Wherever a method is named below, the value is a machine-learned estimate of what it would give, not a calculation or measurement. Some random noise has been added.

ML-predicted hybrid DFT (HSE06) | a ruthenium substitutional adjacent to a vanadium substitutional in Ge | binding energy Eb for neutral pair from neutral constituents (energy released on pairing) | 1.39 eV
The value we adopt for the ML-predicted DFT (r2SCAN) film-substrate work of separation (including relaxation, with the impurity remaining on the surface where it is more stable) of Sr(001) on LaScO3(100) with 1.50 ML of O where the two meet (remark: not checked against measurements) is 0.49 J m-2.
Density functional theory with ML-predicted hybrid DFT (HSE06) puts the vacancy-dopant cluster binding energy (amount by which the neutral cluster lies below all its isolated neutral parts) for the B2AsV complex in diamond cubic Si (Fd-3m) at 3.0 eV.
When a C substitutional on O paired with F at an interstitial site in HZO (Pc, an ordered alloy) is treated with ML-predicted hybrid DFT (HSE06), the pairing energy for neutral defects (isolated defects minus complex) is 1.51 eV.
The ML-predicted hybrid DFT (HSE06) result for the binding energy (positive if they attract) (between neutral defects) of a vacancy of Si next to Au on Ge's site in zinc-blende SiGe (F-43m, an ordered alloy) is 1.6 eV.
Property: interface segregation energy (referenced to the dopant inside the semiconductor, negative if the best interface site attracts it); system: Ga on a host lattice site at the junction of Gd5Si3 and Ge(111) (remark: an idealized interface); ML-predicted DFT (r2SCAN) value: -0.1 eV.
The ML-predicted hybrid DFT (HSE06) data give the incremental interstitial binding energy for the defect in silicon made by adding a single Ta interstitial to the Mg3V cluster (remark: all defects neutral) as 2.0 eV.
For B on a host lattice site in the interfacial region of Mo3Ga (relaxed from COD 4003990)/Si(110) (remark: an idealized interface), the ML-predicted DFT (r2SCAN) solute segregation energy (energy with the dopant at its preferred interface site less that with it in the semiconductor) is -1.4 eV.
Q: What is the ML-predicted hybrid DFT (HSE06) binding energy (positive if they attract) (between neutral defects) for the Be_Si-F_i associate in diamond cubic Si (Fd-3m)? A: 2.0 eV.
The work of separation after relaxation that ML-predicted r²SCAN+rVV10 assigns to Au(001) on IrO2(101) with 5.1e14 atoms/cm² of O where the two meet (remark: this method has passed no lab check, and failed one on pairs that react) is 1.7 J m-2.
Based on ML-predicted DFT (r2SCAN), the bulk-to-interface segregation energy for the GdSi2/Ge(001) interface with a single S interstitial (remark: an idealized interface) is estimated at -4.0 eV.
The segregation energy per atom (most stable interface position minus a position inside the semiconductor) obtained with ML-predicted DFT (r2SCAN) for the Ga2O3/Si(001) interface with the Ti interstitial (remark: an idealized interface; a learned potential made the glass) is -1.5 eV.
Result for a complex of substitutional Au on the Hf site and substitutional Zr on the Si site in zircon-type hafnium silicate, ML-predicted hybrid DFT (HSE06) level, pair binding energy (positive if bound) for neutral pair from neutral constituents: 0.2 eV.
In the case of a nearest-neighbor Sb_{O}–Ti_{i} pair in baddeleyite (ZrO2), the binding energy (positive if they attract) (between neutral defects) from ML-predicted hybrid DFT (HSE06) is 2.6 eV.
For the interfacial dopant segregation energy of the Mg_Si substitutional defect located at the Si(110)/Nb3Sn (relaxed from COD 1523423) boundary (remark: an idealized interface), ML-predicted DFT (r2SCAN) yields -2.3 eV.
The short answer is that the ML-predicted hybrid DFT (HSE06) neutral-interstitial binding energy for the Ti_i defect added to the Be3V complex in Ge is 2.1 eV.
